ML estimates for real and hypothetical materials (not first-principles results)

| crystal | space group | theory | estimated band gap [eV] |
|---|---|---|---|
| Cs3Nb3S3Br4Cl8 | C2, monoclinic | ML-G0W0 with spin-orbit coupling | 3.65 |
| Co2Pt2Te | Fmmm, orthorhombic | ML-HSE06 | 0.00 |
| Au2CdSnTe2Se2 | C2, monoclinic | ML-DD-r²SCANH with spin-orbit coupling | 1.12 |
| Cs3Cd2NbS6 | C2/c, monoclinic | ML-GW (G₀W₀@HSE06) | 3.55 |
| NaGa5Se8 | P-42m, tetragonal | ML-DD-r²SCANH with spin-orbit coupling | 2.24 |
| Y7RhS5 | Cmcm, orthorhombic | ML-HSE06 | 0.00 |
| Ba2LaAsO6 | P21/c, monoclinic | ML-HSE06 | 5.51 |
| Ni8Be8H | P63/mcm, hexagonal | ML-HSE06 | 0.00 |
| KEuTi4Sb3O5 | Cmcm | ML-HSE06 | 0.00 |
| Cs2Mg(SePo4)2·6H2O | P21/c, monoclinic | ML-HSE06 | 0.82 |
| BaAg2PdF6 | C2/m, monoclinic | ML-HSE06 | 3.32 |
| C12H12O2GaN | P21, monoclinic | ML-HSE06 | 4.18 |
| Ag2HgICl3 | P3m1 | ML-HSE06 | 1.77 |
| Ba4Zn9SiAs10 | C2/m, monoclinic | ML-HSE06 | 0.55 |
| Rb2VSe3 | C2/m | ML-HSE06 | 2.05 |
| VCd3Sb8Si2Br16 | P-3m1, trigonal | ML-HSE06 | 1.41 |
| Zn2SiO4 | I-42d | ML-G0W0 with spin-orbit coupling | 5.75 |
| Ba7SiSb6P2Ru3O14 | P-1, triclinic | ML-HSE06 | 0.90 |
| NiFeIrSn | F-43m, cubic | ML-HSE06 | 0.00 |
| Zn2SiS4 | P63mc, hexagonal | ML-G0W0 with spin-orbit coupling | 2.78 |
| Sr2SeO5 | Fmm2, orthorhombic | ML-HSE06 | 4.15 |
| ZrTiNi2As2 | Pm, monoclinic | ML-HSE06 | 0.24 |
| SN(PN4) | P-1, triclinic | ML-HSE06 | 3.54 |
| PuO2 | Ia-3 | ML-HSE06 | 2.69 |